Machine-learning estimates, not calculations

ML-predicted r²SCAN+rVV10 predicts that CoSi(111) (P2$_{1}$3) with a Ti$_{2}$AlN(0001) (P6$_{3}$/mmc) overlayer has a work of separation of 5 J/m². ML-predicted r²SCAN+rVV10 gives AgInS$_{2}$(101) (I$\bar{4}$2d) with a Ti$_{2}$GaN(10$\bar{1}$0) (P6$_{3}$/mmc) overlayer (remark: this method failed a lab check: work of separation) a work of separation of 1.26 J/m². ML-predicted r²SCAN+rVV10 gives Pd(100) (Fm$\bar{3}$m) with a NiAs(10$\bar{1}$0) (P6$_{3}$/mmc) overlayer a work of separation of 3.09 J/m². ML-predicted r²SCAN+rVV10 predicts that Im-3m Ta(110) on I4/mmm Sr4As2O(001) (remark: this method failed a lab check: work of separation) has a work of separation of 1.48 J/m². ML-predicted r²SCAN+rVV10 predicts that Pm-3m Sr3BiN(110) on Ia-3 Y2O3(110) has a work of separation of 1.03 J/m². ML-predicted r²SCAN+rVV10 predicts that Fm-3m TiN(100) on Pm-3m YPt3(100) has a work of separation of 3.06 J/m². ML-predicted r²SCAN+rVV10 gives FeS$_{2}$(100) (Pa$\bar{3}$) with an YZn(100) (Pm$\bar{3}$m) overlayer (remark: this method failed a lab check: work of separation) a work of separation of 3.03 J/m². ML-predicted r²SCAN+rVV10 predicts that GdTaO$_{4}$(010) (P2/c) with a TaSe$_{3}$(10$\bar{1}$) (P2$_{1}$/m) overlayer (remark: this method failed a lab check: work of separation) has a work of separation of 0.29 J/m². ML-predicted r²SCAN+rVV10 predicts that PdTe(0001) (P6$_{3}$/mmc) with a LaNi$_{2}$(100) (Fd$\bar{3}$m) overlayer has a work of separation of 3.24 J/m². ML-predicted r²SCAN+rVV10 predicts that HfO$_{2}$(100) (Pca2$_{1}$) with an InTaO$_{4}$(010) (P2/c) overlayer has a work of separation of 2.8 J/m². ML-predicted r²SCAN+rVV10 gives LaCuO$_{2}$(11$\bar{2}$0) (R$\bar{3}$m) with a TaN(10$\bar{1}$0) (P$\bar{6}$m2) overlayer (remark: this method failed a lab check: work of separation) a work of separation of 1.06 J/m². ML-predicted r²SCAN+rVV10 predicts that PaIr$_{3}$(111) (Pm$\bar{3}$m) with a Nb$_{4}$N$_{5}$(001) (I4/m) overlayer has a work of separation of 2.74 J/m².